Calculated results with some random noise added

Y2O3 [Ia-3], migration of interstitial molybdenum, bixbyite, charge +2, unpaired electrons: 2 / approximate r2SCAN (remark: If the spin changes on the way, to 4 unpaired electrons, the barrier in r2SCAN could be as low as 2.21 eV; If the spin changes on the way, to 4 unpaired electrons, the barrier in HSE06 could be as low as 2.28 eV) / hopping barrier for long-range diffusion (in all three dimensions) 2.56 eV
GeO2, interstitially diffusing Cl carrying total charge -1, rutile / approximate HSE06 (remark: In r2SCAN a form with the displaced host atom further from the guest, or the host further rearranged, lies up to 0.3 eV below the lowest compact form) / migration barrier (along [0 0 1]) 0.03 eV
rock-salt MgO, Cl_int in the +1 charge state / approximate r2SCAN / migration barrier (in all three dimensions) 1.98 eV
LaAlO3, As in interstitial configuration with charge -1, rhombohedral / approximate r2SCAN (remark: r2SCAN's barrier changed by -0.35 eV from the smaller supercell to the larger, so it may not be converged in the cell's size) / long-range migration barrier (in all three dimensions) 0.65 eV
CoSi2, Zr_Co–V_Co complex, fluorite-type / approximate r2SCAN / migration barrier (in all three dimensions) 2.72 eV
rutile SnO2, H_int, q = +1 / approximate r2SCAN / migration enthalpy (along [0 0 1]) 0.9 eV
zinc-blende ZnTe, P atom at an interstitial site carrying total charge +1 / approximate HSE06 / kinetic barrier to long-range diffusion (in all three dimensions) 1.11 eV
CaF2, Cu_Ca-V_Ca pair carrying total charge -2, fluorite-type, unpaired electrons: 1 / approximate r2SCAN / kinetic barrier to long-range diffusion (in all three dimensions) 1.77 eV
hafnon, HfSiO4, diffusing La interstitials with charge +3 / approximate r2SCAN / activation energy for migration (along [0 0 1]) 1.85 eV
Ga2O3 [C2/m], H_i in the +1 charge state, β-phase / approximate r2SCAN / long-range migration barrier (along [0 1 0]) 0.62 eV
Si2N2O [Cmc21], interstitial Mg atoms, q = +2, orthorhombic / approximate r2SCAN / migration barrier (along [0 0 1]) 0.27 eV
TiO2 [P42/mnm], Ca on interstitial sites in the +2 charge state, rutile / approximate r2SCAN (remark: The test that the top is a first-order saddle didn't settle) / migration barrier (along [0 0 1]) 1.37 eV
bulk 2H-WS2, interstitial Mg in charge state +2 / approximate r2SCAN / hopping barrier for long-range diffusion (within the (0 0 1) plane) 1.68 eV
In2O3 [Ia-3], Ru in interstitial configuration in the +4 charge state, bixbyite, unpaired electrons: 2 / approximate r2SCAN (remark: The lowest form's or the saddle's largest moves, in the smaller cell and then in HSE06, add up to over 0.8 Å, so HSE06's value is less sure) / diffusion barrier (in all three dimensions) 1.09 eV
zinc-blende AlAs, Ca in interstitial configuration, q = +2 / approximate r2SCAN / kinetic barrier to long-range diffusion (in all three dimensions) 1.79 eV
Ge [Fd-3m], migration of interstitial Sn, diamond-cubic, charge +2 / approximate r2SCAN / rate-limiting migration barrier (in all three dimensions) 1.21 eV
TiSi2, Ni_Ti–V_Ti pair, C54 / approximate r2SCAN / migration enthalpy (along [1 1 0]) 3.96 eV
YOF [R-3m], interstitial S diffusion, rhombohedral, charge +2 / approximate r2SCAN (remark: In r2SCAN a form with the displaced host atom further from the guest, or the host further rearranged, lies up to 0.6 eV below the lowest compact form; In r2SCAN the search met a form with two or more host atoms on other elements' sites, 2.3 eV under the path's top) / migration barrier (within the (0 0 1) plane) 1.77 eV
CdTe, mobile interstitial Ar with charge 0, zinc-blende / approximate HSE06 / rate-limiting migration barrier (in all three dimensions) 0.69 eV
Ag [Fm-3m], interstitial F diffusion, fcc / approximate r2SCAN / rate-limiting migration barrier (in all three dimensions) 0.55 eV
ZrO2, interstitial Zn with charge +2, tetragonal / approximate r2SCAN (remark: r2SCAN's barrier changed by +0.35 eV from the smaller supercell to the larger, so it may not be converged in the cell's size; With this defect the whole of the smaller supercell can distort from the tetragonal structure, and fall in r2SCAN by 0.3 eV; The lowest form's or the saddle's largest moves, in the smaller cell and then in HSE06, add up to over 0.8 Å, so HSE06's value is less sure) / diffusion barrier (in all three dimensions) 2.32 eV
Al [Fm-3m], Pd migration by the vacancy mechanism, fcc, on Al's site, paired with a vacancy of Al / approximate r2SCAN / long-range migration barrier (in all three dimensions) 0.75 eV
YF3, mobile interstitial Pt, q = 0, orthorhombic / approximate HSE06 / diffusion barrier (along [0 1 0]) 0.85 eV
GaSb, Ag_i, q = +1, zinc-blende / approximate r2SCAN / migration energy (in all three dimensions) 0.42 eV
Ni, Zn_Ni-V_Ni pair, fcc / approximate r2SCAN / migration barrier (in all three dimensions) 1.68 eV
Si, As_Si–V_Si complex with charge -1, diamond-cubic, unpaired electrons: 2 / approximate HSE06 (remark: If the spin changes on the way, to 0 unpaired electrons, the barrier in r2SCAN could be as low as 1.15 eV; If the spin changes on the way, to 0 unpaired electrons, the barrier in HSE06 could be as low as 1.19 eV) / activation energy for migration (in all three dimensions) 1.2 eV
bcc Mo, Mn on Mo moving with a neighbouring V_Mo / approximate r2SCAN / migration energy (in all three dimensions) 1.27 eV
HfZrO4 [Pc], interstitial Br diffusion, ordered ferroelectric, charge -1 / approximate r2SCAN (remark: In r2SCAN a form with the displaced host atom further from the guest, or the host further rearranged, lies up to 0.6 eV below the lowest compact form) / activation energy for migration (along [1 0 0]) 1.71 eV
Al2O3 [R-3c], C(O) diffusing via V(O) in the 0 charge state, corundum / approximate r2SCAN / kinetic barrier to long-range diffusion (in all three dimensions) 2.45 eV
ZrSiO4 [I41/amd], C migration by the interstitial mechanism, zircon-type, charge +4 / approximate HSE06 / migration barrier (along [0 0 1]) 1.78 eV
diamond, interstitially diffusing Mg in charge state +2 / approximate HSE06 / rate-limiting migration barrier (in all three dimensions) 1.9 eV